Surrogate-model predictions

surrogate r2SCAN+rVV10 gives cubic GdSb(100) grown on cubic LaMg₃(111) a work of separation of 1.9 J m-2.
surrogate r2SCAN+rVV10 predicts that Fm-3m Cu(111) on Pm-3m YPd3(111) has a work of separation of 3.1 J m-2.
surrogate r2SCAN+rVV10 gives cubic HfMo₂(111) grown on rhombohedral MoS₂(0001) (remark: this method failed a lab check: work of separation) a work of separation of 2.4 J m-2.
surrogate r2SCAN+rVV10 gives cubic TiRe(111) grown on cubic Rh(111) a work of separation of 5.1 J m-2.
surrogate r2SCAN+rVV10 gives trigonal Ta₂C(0001) grown on cubic LaTe(100) a work of separation of 2 J m-2.
surrogate r2SCAN+rVV10 gives tetragonal AgInTe₂(001) grown on orthorhombic CaBr₂(010) a work of separation of 0.4 J m-2.
surrogate r2SCAN+rVV10 predicts that tetragonal WSi₂(001) grown on cubic MgS(100) (remark: this method failed a lab check: work of separation) has a work of separation of 0.7 J m-2.
surrogate r2SCAN+rVV10 gives cubic KMgH₃(110) grown on orthorhombic HfGeTe₄(010) a work of separation of 0.5 J m-2.
surrogate r2SCAN+rVV10 predicts that cubic Rh(111) grown on trigonal SrSb₂O₆(101̄1) (remark: this method failed a lab check: work of separation) has a work of separation of 1.6 J m-2.
surrogate r2SCAN+rVV10 predicts that Im-3m Ta(110) on Pm-3m LaMg(110) has a work of separation of 2.6 J m-2.
surrogate r2SCAN+rVV10 gives tetragonal SrNb₄O₆(001) grown on monoclinic CoGe(110) a work of separation of 1.5 J m-2.
surrogate r2SCAN+rVV10 gives Al(001) on Ta2C(01−11) (anti-CdI2 structure) (remark: this method has passed no lab check, and failed one on pairs that react) a work of separation of 3.1 J m-2.
surrogate r2SCAN+rVV10 predicts that tetragonal Ti₄O₅(001) grown on trigonal Ni₂In₃(011̄1) has a work of separation of 1.5 J m-2.
surrogate r2SCAN+rVV10 predicts that I-42d CuInSe2(110) on R3m BaTiO3(11-20) has a work of separation of 1 J m-2.
surrogate r2SCAN+rVV10 gives tetragonal BaNb₄O₆(001) grown on cubic K₂PtCl₆(100) (remark: this method failed a lab check: work of separation) a work of separation of 0.9 J m-2.
surrogate r2SCAN+rVV10 gives tetragonal Ti₂N(111) grown on hexagonal Nb₃S₄(101̄0) a work of separation of 2.7 J m-2.
surrogate r2SCAN+rVV10 gives cubic Au(110) grown on cubic Nb₃Te(100) a work of separation of 3.4 J m-2.
surrogate r2SCAN+rVV10 predicts that cubic Nb(100) grown on cubic CaF₂(111) (remark: this method failed a lab check: work of separation) has a work of separation of 0.9 J m-2.
surrogate r2SCAN+rVV10 gives P63/mmc Mg(0001) on Pnnm OsAs2(010) (remark: this method failed a lab check: work of separation) a work of separation of 2.1 J m-2.
surrogate r2SCAN+rVV10 gives cubic HoTl(110) grown on tetragonal NbAs(103) a work of separation of 2.1 J m-2.
surrogate r2SCAN+rVV10 gives cubic Mo₃Si(111) grown on hexagonal Tm(0001) a work of separation of 3.9 J m-2.
surrogate r2SCAN+rVV10 predicts that hexagonal Sr(101̄1) grown on cubic SrO(100) (remark: this method failed a lab check: work of separation) has a work of separation of 0.5 J m-2.
surrogate r2SCAN+rVV10 gives orthorhombic HfSi₂(010) grown on cubic FeNi₃(111) a work of separation of 4.7 J m-2.
surrogate r2SCAN+rVV10 gives cubic CsAu(110) grown on orthorhombic SrSnO₃(010) a work of separation of 1 J m-2.